# Predictions of a model fitted to DFT for possibly hypothetical materials (not calculations)

ML-r2SCAN meta-GGA run on LaSc3Au3 in C2/m finished: ρλ = 25.3 ×10⁻¹⁶ Ω m²
ML-r2SCAN meta-GGA run on HfPd6Zn5 in Cmmm finished: ρλ = 17.3 ×10⁻¹⁶ Ω m²
ML-r2SCAN meta-GGA run on Se3Pd in Pnma finished: ρλ = 60.2 ×10⁻¹⁶ Ω m²
ML-r2SCAN meta-GGA run on Ba2IrPd3Sn4 in P-6m2 finished: ρλ = 16.7 ×10⁻¹⁶ Ω m²
ML-r2SCAN meta-GGA run on Sc2ZrPdIr2Al3 in Fmm2 finished: ρλ = 16.2 ×10⁻¹⁶ Ω m²
ML-r2SCAN meta-GGA run on Mo6N5O in C2/m finished: ρλ = 16.0 ×10⁻¹⁶ Ω m²
ML-r2SCAN meta-GGA run on Ga2FeNi3 in R-3m finished: ρλ = 14.7 ×10⁻¹⁶ Ω m²
ML-r2SCAN+rVV10 run on Mn3RuGaSb5 in C2/m finished: ρλ = 24.6 ×10⁻¹⁶ Ω m²
ML-r2SCAN meta-GGA run on Cr6Al2Ag in P63/mmc finished: ρλ = 33.6 ×10⁻¹⁶ Ω m²
ML-r2SCAN meta-GGA run on SrBa3Au2 in Pmc2_1 finished: ρλ = 35.4 ×10⁻¹⁶ Ω m²
ML-r2SCAN meta-GGA run on Pt6PdCo5 in Cmmm finished: ρλ = 10.2 ×10⁻¹⁶ Ω m²
ML-r2SCAN meta-GGA run on SrNi2InSi in P4/nmm finished: ρλ = 11.7 ×10⁻¹⁶ Ω m²
ML-r2SCAN+rVV10 run on Ni6IrPd2Pt2 in Amm2 finished: ρλ = 9.4 ×10⁻¹⁶ Ω m²
ML-r2SCAN meta-GGA run on LuTe2IrS8 in Cmmm finished: ρλ = 106 ×10⁻¹⁶ Ω m²
ML-r2SCAN meta-GGA run on Sr3Zn9Cu2 in Immm finished: ρλ = 16.3 ×10⁻¹⁶ Ω m²
ML-r2SCAN meta-GGA run on Sc4TiCuNi7O2 in C2/m finished: ρλ = 20.7 ×10⁻¹⁶ Ω m²
ML-r2SCAN meta-GGA run on La2Zn3As in Pmm2 finished: ρλ = 22.9 ×10⁻¹⁶ Ω m²
ML-r2SCAN+rVV10 run on Sc6InPS3 in P4/mmm finished: ρλ = 23.5 ×10⁻¹⁶ Ω m²
ML-r2SCAN meta-GGA run on Ca5Ag2Ga in I4/mcm finished: ρλ = 29.3 ×10⁻¹⁶ Ω m²
ML-r2SCAN+rVV10 run on Ta2MnSe4S2 in C2/m finished: ρλ = 51.0 ×10⁻¹⁶ Ω m²
ML-r2SCAN meta-GGA run on Ni2GaAl2 in Amm2 finished: ρλ = 12.9 ×10⁻¹⁶ Ω m²
ML-r2SCAN meta-GGA run on Nb3V6Cu8Ni19 in P-62m finished: ρλ = 22.5 ×10⁻¹⁶ Ω m²
ML-r2SCAN meta-GGA run on CsZnNi4Pd4 in P2_1/c finished: ρλ = 21.4 ×10⁻¹⁶ Ω m²
ML-r2SCAN meta-GGA run on Hf3Sc12TiBe8 in Imm2 finished: ρλ = 30.1 ×10⁻¹⁶ Ω m²